Output of a DFT surrogate for known or invented materials (not first-principles results).

Q: What does ML-r²SCAN give for the (100) facet of CuO5Zr2 [P-1, triclinic] (from the bulk band edges)?
A: The IP is 6.20 eV.

Q: What does ML-HSE06 give for the (11-20) surface of PrGaO3 [P63cm] (from the bulk band edges) (remark: 4f levels left out)?
A: The IP is 6.68 eV.

Q: What does ML-r²SCAN give for the (110) facet of Al2SeSi [I-42d, tetragonal] (from the bulk band edges)?
A: The IP is 5.35 eV.

Q: What does ML-HSE06 give for the (114) facet of Ca3CdTe4 [P-4m2, tetragonal] (from the bulk band edges)?
A: The IP is 5.76 eV.

Task: estimate the ML-HSE06 result for the (110) facet of O4ThTi [I41/amd, tetragonal] (from the bulk band edges).
Answer: IP 8.45 eV

Task: estimate the ML-r²SCAN result for the (312) facet of Ca2GeS2Se2 [I4/mcm, tetragonal] (from the bulk band edges).
Answer: IP 5.28 eV

Task: estimate the ML-r²SCAN result for the (11-20) facet of As32Ga32Ni [R3m, rhombohedral] (from the bulk band edges).
Answer: IP 4.89 eV

Task: estimate the ML-r2SCAN+rVV10 result for the (31-1) facet of Al2Se3 [C2/m, monoclinic] (from the bulk band edges).
Answer: IP 5.93 eV

Q: What does ML-r²SCAN give for the (102) surface of Hf3SnO8 [P-1] (from the bulk band edges)?
A: The IP is 6.78 eV.

Task: estimate the ML-r²SCAN result for the (111) facet of Ge3Mg2O8 [C2/m, monoclinic] (from the bulk band edges).
Answer: IP 7.88 eV

Task: estimate the ML-r2SCAN+rVV10 result for the (100) surface of CaSiSe3 [P21/c] (from the bulk band edges).
Answer: IP 5.72 eV

Task: estimate the ML-r²SCAN result for the (010) facet of Ag2BeS4Si [Pc, monoclinic] (from the bulk band edges).
Answer: IP 6.20 eV

Task: estimate the ML-HSE06 result for the (061) surface of CsBi2Cl7 [Cmmm] (from the bulk band edges).
Answer: IP 6.96 eV

Task: estimate the ML-HSE06 result for the (102) facet of BGaLi2Se4 [I-42d, tetragonal] (from the bulk band edges).
Answer: IP 6.31 eV

Q: What does ML-r2SCAN+rVV10 give for the (011) facet of CaGa2Se4 [Cccm, orthorhombic] (from the bulk band edges)?
A: The IP is 6.31 eV.

Q: What does ML-HSE06 give for the (001) facet of ordered BaSr2Sb1.5P0.5 [P-1, triclinic] (from the bulk band edges)?
A: The IP is 3.13 eV.